Predictions of a model fitted to DFT for real and hypothetical materials (not first-principles results).

crystal; space group; system; method; remark; result
KSi2P3; C2/c; -; ML-r²SCAN, quasi-harmonic to first order; -; α_V/3 at 300 K (r2SCAN) 13.1 ppm/K
V (vanadium); #229; Cr in dilute solid solution; ML-r2SCAN; -; solution enthalpy referenced to the pure solute element -0.02 eV
RbSc₃Ru₂Sn; #139; (001) surface plane; an ML model of the study of adsorption in HSE06+D4 (starting from r²SCAN's structures); -; HSE06-D4 E_ad of H -0.05 eV
GeTaN₃; #9; -; ML-r2SCAN; -; ΔH_f -0.55 eV atom⁻¹
Sc3Co4In; Im-3m; -; ML-LDA; -; predicted bandgap 0.00 eV
InAsO₃; #4; -; ML-r²SCAN+rVV10; -; isotope-pure κ_ph at T = 300 K, averaged over directions (BTE, r2SCAN) 2.74 W/(m K)
Bi₂₄Ga₇AsO₄₈; #8; -; ML-r2SCAN; without LO-TO splitting; highest Γ-point phonon frequency 732 cm^-1
Mn₆Ni₁₆Si₇; #225; (110) surface plane; ML-r2SCAN; -; r²SCAN adsorption energy of O -1.20 eV
Mo₅C₂; #15; (112) surface plane; ML-r2SCAN; -; surface energy σ 2.77 J/m²
PdZn; #221; (110) surface plane; ML-r2SCAN; -; r²SCAN adsorption energy of S -1.12 eV
Ge₀.₄₉Y₀.₂₆Al₀.₂₁Sr₀.₀₄O₁.₀₅N₀.₄₅ glass; -; -; ML-r2SCAN; a learned potential made the glass; predicted band gap E_g including band-tail states 3.08 eV
Sc₃NiSn₃; #12; paired Ni-on-Sn and Sn-on-Ni antisites, charge: 0; ML-r2SCAN; -; antisite pair formation energy (nearby sites) 1.52 eV